These calculated values have been blurred a little, so none is exact.

Entry for interstitial F at the Al₀.₂₅Ga₀.₇₅N/GaN(0001) interface (2.85×10¹⁴/cm²): approximate HSE ΔE (main interface site → interfacial interstitial site) = about 0.0 eV.
Approximate HSE ΔEm for 3D migration for the Li–vacancy pair moving on the Mg sublattice in rock-salt magnesium oxide (Fm3̄m, cubic, 3- charge state) (remark: The guest and the vacancy have formal charges of one sign, so they may repel, and be kept together only by the definition): about 1.2 eV.
System: a monoclinic Zn₂V₂O₇(110)/hexagonal BN(0001) junction; functional: approximate r2SCAN+rVV10 with HSE06 band edges; VBM of the film relative to the substrate: -1.2 eV.
With the approximate HSE functional, the ΔE (substituting for As in bulk In₀.₅Ga₀.₅As, relative to the main interface site) for the In₀.₅Al₀.₅As/In₀.₅Ga₀.₅As(001) heterojunction with an interfacial N_As defect (1.44×10¹⁴/cm²) works out to about 0.6 eV.
For GaP/Al0.5Ga0.5P on GaP(110), approximate HSE06 with spin–orbit coupling gives the VBM of the first layer relative to the second layer as about 0.0 eV.
The highest TS energy among impurity hops for the Mg–vacancy pair moving on the Zn sublattice in wurtzite zinc oxide (P6₃mc, hexagonal, 2- charge state), according to approximate r²SCAN, is 1.10 eV.
For the InAs/InAlAs (In fraction 0.5625) heterojunction grown on InAs(001), the approximate HSE06 with spin–orbit coupling CBM of the second layer relative to the first layer is about 0.72 eV.
What does approximate HSE give for the metastable (2+/+) level's depth below the conduction band minimum of Hf on Ga's site next to S on O's site in beta-Ga2O3 (C2/m)? about 4.2 eV.
In approximate HSE, the complex binding energy (neutral defects, positive = bound) associated with Ga on Sb's site next to interstitial H in zinc-blende GaSb (F-43m) (remark: Ga_Sb(0) may not be converged) is about 1.40 eV.
The approximate r²SCAN number for the metastable (2−/3−) level relative to the valence band maximum of a pair made of a substitutional La impurity at the Zr site and a substitutional Mg impurity at the Zr site (La_Zr–Mg_Zr) in monoclinic zirconia (P2₁/c, monoclinic) is about 1.27 eV.
For a system consisting of migration of the Sn interstitial in zinc-blende gallium arsenide (F4̄3m, cubic, neutral charge state) (remark: The lowest form's or the saddle's largest moves, in the smaller cell and then in HSE06, add up to over 0.8 Å, so HSE06's value is less sure), the approximate HSE ΔEm for 3D migration is about 1.2 eV.
